Estimates from a network trained on simulations for real and hypothetical materials

Within ML-r2SCAN+rVV10, CuZn(110) on TiO2-ended BaTiO3(001) (cubic perovskite structure) (remark: this method failed a lab check) is found to have a W_sep of 1.09 J/m2.